compound & space group & case & functional & remark & result \\
\hline
Rh3Rb3P2 & R-3m, rhombohedral & - & ML-r2SCAN & - & bulk modulus 33.4 GPa \\
Ge6Sb2Se3S3N6 & Fmm2, orthorhombic & - & ML-r2SCAN & - & formation energy -0.22 eV/atom \\
In3La3Na6Ba2Te14 & R-3m, rhombohedral & - & ML-r2SCAN+rVV10 & - & formation energy -1.29 eV/atom \\
CaLi2SiO4 & I-42m, tetragonal & lithium vacancy defect (Vac_{Li}), under the most favorable growth conditions for the defect & ML-r2SCAN with HSE06 band edges & further charges may be stable & formation energy with Fermi level in mid gap -0.52 eV \\
In2Pt4La3Ge2 & P-3m1, trigonal & (10-10) surface plane & ML-PBEsol & - & surface energy 1.23 J/m2 \\
ZrCrSi & Fdd2 & (110) surface & ML-r2SCAN & - & surface energy 2.06 J/m2 \\
Fe3PbNa24Cl32 & I4/mmm, tetragonal & - & ML-r2SCAN+U & - & shear modulus 14.9 GPa \\
AgBaKFrF9 & Pnma, orthorhombic & - & ML-HSE06 & - & mean electron effective mass 9.8 m_e \\
Gd2O2CN2 & P-3m1, trigonal & (0001) surface plane, from the bulk band edges & ML-r2SCAN & - & ionization energy 6.06 eV \\
Ta2Ba2Rb3Cs2O8H3 & C2, monoclinic & - & ML-r2SCAN & - & electronic permittivity by r2SCAN 3.08 \\
Mg3Al electrode on amorphous Al2O3 & - & - & ML-r2SCAN & a learned potential made the glass; this method failed a lab check & effective work function 3.39 eV \\
PdP2 & C2/c, monoclinic & substitutional oxygen impurity at the phosphorus site (O_{P}), under the most favorable growth conditions for the defect & ML-r2SCAN with HSE06 band edges & further charges may be stable & formation energy with Fermi level in mid gap 1.97 eV \\
PbRaTeO6 & P312, trigonal & (0001) surface plane & ML-r2SCAN+rVV10 & - & ionization energy 4.72 eV \\
BaMg2(AsO4)2 & P1 & - & ML-r2SCAN & - & electronic permittivity by r2SCAN 2.81 \\
Fm-3m PbF2(110) on Fm-3m Rb2PtCl6(100), fit 2 & - & - & ML-r2SCAN+rVV10 with HSE06 band edges & - & valence offset (film less substrate) -0.50 eV \\
Cr2Si9Mo9W4 & C2/m, monoclinic & - & ML-r2SCAN & - & shear modulus 134 GPa \\
Sm2Te3 & Pnma, orthorhombic & - & ML-r2SCAN & - & mean electron effective mass 0.39 m_e \\
Zr2Ir3Si5 & Ibam & (010) surface & ML-r2SCAN & - & work function 4.35 eV \\
MoCuFeCr2O8 & C2/c, monoclinic & - & ML-r2SCAN+U, with HSE06's ε∞ & - & static dielectric constant 17.6 \\
In0.625Al0.375As0.875Sb0.125/In0.4375Al0.5625As0.75P0.25 interface on InAs0.4375P0.5625(001) & - & - & ML-HSE06 + spin-orbit coupling & this method failed a lab check & electron barrier from the first layer into the second 0.36 eV \\
KTa0.75Sb0.25O3/Ba0.5Pb0.5SnO3 on Ba0.5Pb0.5Hf0.5Ti0.5O3(001) & - & - & an ML model of a dielectric-dependent hybrid + spin-orbit coupling & this method failed a lab check & hole barrier from the first layer into the second -0.20 eV \\
Co8Sr3Cs2Ge8 & R3, rhombohedral & - & ML-r2SCAN+rVV10 & - & formation energy -0.19 eV/atom \\
PdCuKSe3 & P222_1, orthorhombic & (100) surface plane & ML-r2SCAN & - & ionization energy 4.39 eV \\
Tl5AtCl4 & C2/m, monoclinic & - & ML-r2SCAN+rVV10 & - & mean electron effective mass 0.35 m_e \\
PtMo24W7 & Fm-3m, cubic & (311) surface plane & ML-r2SCAN & - & work function 4.17 eV \\
P-3m1 CaZn2As2(0001) covered by Fm-3m Cu(111) & - & - & ML-r2SCAN+rVV10 & this method failed a lab check & work of separation 1.60 J/m² \\
film of K(110) on X1 oxyorthosilicate-structured La2SiO5(100) & - & - & ML-r2SCAN+rVV10 & this method failed a lab check & work of separation 0.53 J/m² \\
ZnNi5Sb & P4/mmm, tetragonal & - & ML-r2SCAN & - & predicted band gap 0.00 eV \\
I4/mmm Ba2SnO4(001) covered by Im-3m Mo(111) & - & - & ML-r2SCAN+rVV10 & this method failed a lab check & work of separation 1.35 J/m² \\
amorphous Si69Ba17Li14 oxide & - & - & ML-r2SCAN & a learned potential made the glass & static dielectric constant 6.70 \\
non-crystalline GeSbTe (atomic ratio Ge:Sb:Te = 35:34:31) & - & - & ML-r2SCAN+rVV10 & a learned potential made the glass & formation energy 0.10 eV/atom \\
amorphous Si14Ge5Te81 & - & - & ML-HSE06 & a learned potential made the glass & predicted gap without tail states 1.39 eV \\